Surrogate-model predictions

## TiO2 (112) [I41/amd] deposited on rhombohedral RbTbS2 (10-14)
ML-estimated r2SCAN+rVV10 results
ideal work of separation (W_sep): 0.5 J m⁻²

## cubic YPd3 (111) deposited on antifluorite Na2O (111)
ML-estimated r2SCAN+rVV10 results
remark: this method failed a lab check: work of separation
ideal work of separation (W_sep): 0.9 J m⁻²